At the ML-r²SCAN+rVV10 level, the tetragonal HfO2(100)/cubic MgAl2O4(110) interface (remark: this method failed a lab check) shows an interfacial work of separation of 2.4 J/m².
At the ML-r²SCAN+rVV10 level, the hexagonal MoSe2(0001)/tetragonal BaMoO4(101) interface (remark: this method failed a lab check) shows an interfacial work of separation of 0.3 J/m².
At the ML-r²SCAN+rVV10 level, the monoclinic Li3TaO4(001)/orthorhombic ScAlN2(110) [wurtzite (10-10)] interface (remark: this method failed a lab check) shows an interfacial work of separation of 1.9 J/m².
At the ML-r²SCAN+rVV10 level, the ε-GaSe(0001)/cubic VN(100) interface (remark: this method failed a lab check) shows an interfacial work of separation of 0.5 J/m².
According to ML-r²SCAN+rVV10, Fm-3m GeTe(111) on P-3m1 CaMg2Sb2(0001) (remark: this method failed a lab check) has an interfacial work of separation of 0.7 J/m².
At the ML-r²SCAN+rVV10 level, Fm-3m KBr(110) on R-3c PrAlO3(10-14) (remark: this method failed a lab check) shows an interfacial work of separation of 0.5 J/m².
According to ML-r²SCAN+rVV10, the body-centered tetragonal In(001)/tetragonal Mn2Au(110) interface (remark: this method failed a lab check) has an interfacial work of separation of 1.8 J/m².
At the ML-r²SCAN+rVV10 level, the trigonal PtS2(0001)/fluorite CaF2(111) interface (remark: this method failed a lab check) shows an interfacial work of separation of 0.3 J/m².
At the ML-r²SCAN+rVV10 level, the hexagonal Ti2InN(0001)/zinc-blende AlSb(100) interface, fit 2 (remark: this method failed a lab check) shows an interfacial work of separation of 3.0 J/m².
According to ML-r²SCAN+rVV10, the orthorhombic Mo2C(101)/orthorhombic BaPd(010) interface (remark: this method failed a lab check) has an interfacial work of separation of 1.9 J/m².
According to ML-r²SCAN+rVV10, the rhombohedral BaSnF6(10-10)/monoclinic Te2O5(001) interface (remark: this method failed a lab check) has an interfacial work of separation of 0.6 J/m².
At the ML-r²SCAN+rVV10 level, the hexagonal Ti(0001)/tetragonal Ba3In2O6(001) interface, fit 2 (remark: this method failed a lab check) shows an interfacial work of separation of 2.5 J/m².
At the ML-r²SCAN+rVV10 level, the chalcopyrite MgGeP2(110)/X1-La2SiO5(010) interface (remark: this method failed a lab check) shows an interfacial work of separation of 1.1 J/m².
According to ML-r²SCAN+rVV10, the cubic LuPd(111)/cubic BaSnO3(100) interface (remark: this method failed a lab check) has an interfacial work of separation of 3.6 J/m².
According to ML-r²SCAN+rVV10, I4/mmm TiAl3(001) on Fm-3m MgS(100), fit 2 (remark: this method failed a lab check) has an interfacial work of separation of 1.0 J/m².
According to ML-r²SCAN+rVV10, the D03 LaMg3(100)/cubic TiN(100) interface (remark: this method failed a lab check) has an interfacial work of separation of 1.5 J/m².